Calculated results with some random noise added

wurtzite GaN, Ga-vacancy-assisted migration of Ga-site Si, doubly negative / approximate hybrid DFT (HSE06) / energy barrier for migration within the (0 0 1) plane 3.21 eV
monoclinic HfO2, Hf-vacancy-assisted migration of Hf-site Si, net charge -4 / approximate DFT (r2SCAN) / migration energy along [1 -1 -1] 5.51 eV
orthorhombic YF3, Be(i) diffusion, doubly positive / approximate DFT (r2SCAN) / migration energy along [0 1 0] 0.64 eV
hexagonal La2O3, interstitial vanadium diffusion, doubly positive, unpaired electrons: 3 / approximate hybrid DFT (HSE06) (remark: The lowest form's or the saddle's largest moves, in the smaller cell and then in HSE06, add up to over 0.8 Å, so HSE06's value is less sure) / energy barrier for migration within the (0 0 1) plane 1.51 eV
diamond-cubic C, Hf(i) diffusion, singly positive, unpaired electrons: 1 / approximate DFT (r2SCAN) (remark: In r2SCAN a form with the displaced host atom further from the guest, or the host further rearranged, lies up to 1.2 eV below the lowest compact form) / 3D migration barrier 2.49 eV
wurtzite ZnO, Zn-vacancy-assisted migration of Zn-site Li, triply negative / approximate hybrid DFT (HSE06) (remark: The guest and the vacancy have formal charges of one sign, so they may repel, and be kept together only by the definition) / energy barrier for migration within the (0 0 1) plane 1.25 eV
fluorite-type CaF2, Ni(i) diffusion, doubly positive, unpaired electrons: 2 / approximate DFT (r2SCAN) / 3D migration barrier 2.34 eV
rutile TiO2, C(i) diffusion, net charge +4 / approximate DFT (r2SCAN) / migration energy along [0 0 1] 0.63 eV
CdTe [F-43m], Be migration by the interstitial mechanism, zinc-blende, charge +2 / approximate hybrid DFT (HSE06) / 3D migration barrier 0.88 eV
rutile SnO2, Zn(i) diffusion, doubly positive / approximate hybrid DFT (HSE06) (remark: The lowest form's or the saddle's largest moves, in the smaller cell and then in HSE06, add up to over 0.8 Å, so HSE06's value is less sure) / migration energy along [0 0 1] 0.41 eV
rhombohedral YOF, Au(i) diffusion, singly positive / approximate DFT (r2SCAN) / energy barrier for migration within the (0 0 1) plane 1.23 eV
tetragonal TiSrO3, Pd(i) diffusion, doubly positive / approximate hybrid DFT (HSE06) / 3D migration barrier 3.37 eV
AlN [P63mc], Hf migration by the interstitial mechanism, wurtzite, charge +4 / approximate hybrid DFT (HSE06) (remark: In r2SCAN a form with the displaced host atom further from the guest, or the host further rearranged, lies up to 0.6 eV below the lowest compact form) / energy barrier for migration within the (0 0 1) plane 1.44 eV
zinc-blende AlAs, Hf(i) diffusion, singly positive, unpaired electrons: 3 / approximate DFT (r2SCAN) (remark: If the spin changes on the way, to 1 unpaired electrons, the barrier in r2SCAN could be as low as 1.39 eV) / 3D migration barrier 1.73 eV
zinc-blende GaSb, Ga-vacancy-assisted migration of Ga-site Si, doubly negative / approximate hybrid DFT (HSE06) / 3D migration barrier 2.01 eV
rock-salt MgO, P(i) diffusion, singly negative / approximate DFT (r2SCAN) / 3D migration barrier 1.7 eV
fcc Au, Au-vacancy-assisted migration of Au-site Zr / approximate DFT (r2SCAN) / 3D migration barrier 1.42 eV
zircon-type ZrSiO4, La(i) diffusion, triply positive / approximate hybrid DFT (HSE06) (remark: In r2SCAN a form with the displaced host atom further from the guest, or the host further rearranged, lies up to 0.2 eV below the lowest compact form) / migration energy along [0 0 1] 1.55 eV
4H-SiC, C-vacancy-assisted migration of C-site O, doubly positive / approximate hybrid DFT (HSE06) / energy barrier for migration within the (0 0 1) plane 4.36 eV
HfSiO4 [I41/amd], Be migration by the interstitial mechanism, zircon-type, charge +2 / approximate hybrid DFT (HSE06) / migration energy along [0 0 1] 0.3 eV
bulk 2H-WSe2, Mo(i) diffusion, doubly positive, unpaired electrons: 4 / approximate DFT (r2SCAN) (remark: r2SCAN's barrier changed by -0.13 eV from the smaller supercell to the larger, so it may not be converged in the cell's size) / energy barrier for migration within the (0 0 1) plane 0.98 eV
fcc Pt, Pt-vacancy-assisted migration of Pt-site Pd / approximate DFT (r2SCAN) / 3D migration barrier 0.94 eV
bixbyite Y2O3, Ti(i) diffusion, doubly positive, unpaired electrons: 2 / approximate hybrid DFT (HSE06) / 3D migration barrier 1.69 eV
bcc W, W-vacancy-assisted migration of W-site Sn / approximate DFT (r2SCAN) / 3D migration barrier 2.86 eV
wurtzite BeO, Ge(i) diffusion, net charge 0 / approximate DFT (r2SCAN) / energy barrier for migration within the (0 0 1) plane 0.46 eV
θ-Al2O3, K(i) diffusion, singly positive / approximate DFT (r2SCAN) / migration energy along [0 1 0] 0.95 eV
ZrO2 [P21/c], S migration by the vacancy mechanism, monoclinic, on O's site, paired with a vacancy of O, charge 0 / approximate DFT (r2SCAN) (remark: In HSE06, in the smaller cell, the end of a hop relaxed to below the form that HSE06's barrier counts from, so that barrier may be too low by about 0.1 eV) / migration energy along [0 1 0] 2.8 eV
Ge [Fd-3m], Al migration by the interstitial mechanism, diamond-cubic, charge +1 / approximate hybrid DFT (HSE06) / 3D migration barrier 1.31 eV
TiSi2 [Fddd], Ta migration by the vacancy mechanism, C54, on Ti's site, paired with a vacancy of Ti / approximate DFT (r2SCAN) / 3D migration barrier 5.16 eV